ML estimates for materials that may not exist.

At the ML-r²SCAN level, K2Ru4Br5NO10 (#1) shows an electronic permittivity of 6.64.
At the ML-HSE06 level, Rb2NaSnOF5 (#107) shows an electronic permittivity of 2.15.
According to ML-r²SCAN, Cs2MgGeO4 (#7) has an electronic permittivity of 2.91.
According to ML-r²SCAN, Cs2Rb2NaAgCl3F3 (I4/mmm) has an electronic permittivity of 2.47.
At the ML-r2SCAN+U level, Pb8Sr2Mg2Ni2PdTa2W3O30 (#71) shows an electronic permittivity of 6.14.
At the ML-r2SCAN+U and HSE06 level, BaMnInF7 (#15) shows an electronic permittivity of 2.32.
According to ML-HSE06, PbBi2MgO6 (#146) has an electronic permittivity of 5.39.
According to ML-PBE0, CaBrF5 (#2) has an electronic permittivity of 2.09.
At the ML-r²SCAN level, NiTi7O16 (#2) shows an electronic permittivity of 8.2.
At the ML-HSE06 level, V2Se2O9 (Cc) shows an electronic permittivity of 4.59.
At the ML-r²SCAN level, RbScAs2O7 (#5) shows an electronic permittivity by r2SCAN of 3.09.
According to ML-r²SCAN, Sr2HfZnGeO7 (P-421m) has an electronic permittivity by r2SCAN of 3.58.
According to ML-HSE06, Y3BiRu4O14 (#166) has an electronic permittivity of 6.75.
At the ML-HSE06 level, ordered ZnSe0.75Te0.25 (#160) shows an electronic permittivity of 6.38.
According to ML-HSE06, Sr18CuAuSeS15 (#15) has an electronic permittivity of 4.78.
At the ML-r2SCAN and r2SCAN+rVV10 level, YNaP2S6 (#163) shows an electronic permittivity of 4.51.
According to ML-r²SCAN, NdNbO4 (P21/c) has an electronic permittivity of 4.86.
According to ML-r²SCAN, LiMgBeAlTe4 (#82) has an electronic permittivity by r2SCAN of 5.86.
At the ML-r²SCAN level, Ge13Os3Se8S2O3 (Pca21) shows an electronic permittivity by r2SCAN of 10.4.
According to ML-r²SCAN, ZnHgSe2 (Cmc21) has an electronic permittivity of 8.8.
According to ML-r²SCAN, K2HgSe2 (C2/m) has an electronic permittivity by r2SCAN of 3.82.
According to ML-HSE06, CsGdO2 (#194) has an electronic permittivity of 3.76.
According to ML-HSE06, Mg(HSeO3)2·2H2O (#14) has an electronic permittivity of 2.61.
At the ML-r2SCAN and r2SCAN+rVV10 level, RbPrSiS4 (P21) shows an electronic permittivity of 4.31.